Machine-learning estimates, not calculations

Pnma Ni2Si(101) on I41/amd YSi2(001); ML-r²SCAN+rVV10; work per unit area to separate the interface into two free surfaces: 3.05 J/m^2
Pnma TiB(001) on I-4 Cu2ZnGeTe4(001); ML-r²SCAN+rVV10 (remark: this method failed a lab check: work of separation); work per unit area to separate the interface into two free surfaces: 2.83 J/m^2
Cr5B3(101)/CsPbCl3(100); ML-r²SCAN+rVV10 (remark: this method failed a lab check: work of separation); work per unit area to separate the interface into two free surfaces: 1.47 J/m^2
P-3m1 ThCu2P2(0001) on Ibam SiS2(100); ML-r²SCAN+rVV10; work per unit area to separate the interface into two free surfaces: 0.27 J/m^2
MgBe2N2(10-11)/HfSe3(001); ML-r²SCAN+rVV10; work per unit area to separate the interface into two free surfaces: 0.63 J/m^2
CoSn2(101)/LuMg(110); ML-r²SCAN+rVV10; work per unit area to separate the interface into two free surfaces: 2.32 J/m^2
In(101) on LiCl(110) (rock salt structure); ML-r²SCAN+rVV10 (remark: this method failed a lab check: a work of adhesion's change between two substrates); reversible work per unit area to separate the interface into two free surfaces: 0.31 J/m^2
Lu(10-10)/CaZn2P2(0001); ML-r²SCAN+rVV10 (remark: this method failed a lab check: work of separation); work per unit area to separate the interface into two free surfaces: 2.35 J/m^2
LuMg(110)/InBi(001); ML-r²SCAN+rVV10; work per unit area to separate the interface into two free surfaces: 1.5 J/m^2
LaCu2(10-11)/GaAs(110); ML-r²SCAN+rVV10 (remark: this method failed a lab check: work of separation); work per unit area to separate the interface into two free surfaces: 1.72 J/m^2
Mg(0001)/Si-terminated Mo5Si3(110) interface; ML-r²SCAN+rVV10 (remark: this method has passed no lab check, and failed one on pairs that react); reversible work per unit area to separate the interface into two free surfaces: 1.75 J/m^2
Ti2AlN(0001)/ZnTe(100); ML-r²SCAN+rVV10 (remark: this method failed a lab check: work of separation); work per unit area to separate the interface into two free surfaces: 2.37 J/m^2